Estimates for ideal, clean interfaces

{"compound": "Li(110) on ZnO(11−20) (wurtzite structure)", "method": "ML-predicted r²SCAN+rVV10", "remark": "this method failed a lab check: a work of adhesion's change between two substrates", "separation work [J/m²]": 1.85}
{"compound": "Pm-3m ErMg(100) on P6/mmm NbAu2(10-10)", "method": "ML-predicted r²SCAN+rVV10", "ideal work of separation (W_sep) [J/m²]": 3.82}
{"compound": "TaC(100) (Fm-3m)/SrAgP(10-14) (P63/mmc)", "method": "ML-predicted r²SCAN+rVV10", "remark": "this method failed a lab check: work of separation", "ideal work of separation (W_sep) [J/m²]": 1.02}
{"compound": "R-3c IrF3(01-12) on F-43m BN(110)", "method": "ML-predicted r²SCAN+rVV10", "ideal work of separation (W_sep) [J/m²]": 1.09}
{"compound": "P42/mnm RuO2(110) on P213 PdGa(100)", "method": "ML-predicted r²SCAN+rVV10", "ideal work of separation (W_sep) [J/m²]": 1.67}
{"compound": "CaWO4(101) (I41/a)/Sm2O2S(0001) (P-3m1)", "method": "ML-predicted r²SCAN+rVV10", "ideal work of separation (W_sep) [J/m²]": 1.03}
{"compound": "R3c Ag3AsS3(11-20) on R3m KBrO3(11-20)", "method": "ML-predicted r²SCAN+rVV10", "ideal work of separation (W_sep) [J/m²]": 0.45}
{"compound": "RhSi(100) (P213)/Tb(0001) (P63/mmc)", "method": "ML-predicted r²SCAN+rVV10", "ideal work of separation (W_sep) [J/m²]": 3.68}